{"compound": "Y2ZnS4", "space_group": "Pnma", "method": "ML-r²SCAN", "r²SCAN energy gap without spin-orbit interaction [eV]": 2.80}
{"compound": "CaB3O5(OH)", "space_group": "#33", "method": "ML-r²SCAN", "r²SCAN energy gap without spin-orbit interaction [eV]": 6.25}
{"compound": "Ba2Mg3Ga2Bi2O11", "space_group": "#11", "method": "ML-r²SCAN", "r²SCAN energy gap without spin-orbit interaction [eV]": 3.21}
{"compound": "Rb4Y2Sc2In2Se11", "space_group": "Amm2", "method": "ML-r²SCAN", "r²SCAN energy gap without spin-orbit interaction [eV]": 1.91}
{"compound": "LuHf2Pt3Sn2Bi", "space_group": "#119", "method": "ML-r²SCAN", "r²SCAN energy gap without spin-orbit interaction [eV]": 0.66}
{"compound": "La2W3O10(TeO3)2", "space_group": "#15", "method": "ML-r²SCAN", "r²SCAN energy gap without spin-orbit interaction [eV]": 3.80}
{"compound": "BeNb3O7N", "space_group": "#8", "method": "ML-r²SCAN", "r²SCAN energy gap without spin-orbit interaction [eV]": 2.23}
{"compound": "CsSP7", "space_group": "#19", "method": "ML-r²SCAN", "r²SCAN energy gap without spin-orbit interaction [eV]": 1.93}
{"compound": "BaSn2Sb2", "space_group": "#62", "method": "ML-r²SCAN", "r²SCAN energy gap without spin-orbit interaction [eV]": 0.16}
{"compound": "BeCo2Se4", "space_group": "#227", "method": "ML-r²SCAN", "r²SCAN energy gap without spin-orbit interaction [eV]": 0.44}
{"compound": "TiAs2O7", "space_group": "#14", "method": "ML-r²SCAN", "r²SCAN energy gap without spin-orbit interaction [eV]": 3.50}
{"compound": "C17H12VFN2O2", "space_group": "#2", "method": "ML-r²SCAN", "r²SCAN energy gap without spin-orbit interaction [eV]": 1.91}